ML estimates for known or invented materials (not calculations):

Crystal & Symmetry & System & Theory & Remark & Result \\
\hline
W$_3$V–a-HfO$_2$ interface & - & - & ML-DFT (r2SCAN) & a learned potential made the glass; this method failed a lab check & effective work function 3.83 eV \\
amorphous Ta93N7 at 2.519 g/cm³ & - & - & ML-r²SCAN+rVV10 & a learned potential made the glass & formation energy 0.23 eV/atom \\
LaErO3 & P3m1 & interstitial H & an ML model of the study of a defect (r²SCAN, against HSE06's band edges, with one trapped carrier's self-interaction removed) & further charges may be stable & defect's formation energy in mid-gap, under the growth that favours it 1.03 eV \\
sodium carbonate & P2$_1$/m & (10-3)-oriented surface, from the bulk band edges & ML-DFT (r2SCAN) & - & ionization energy 5.06 eV \\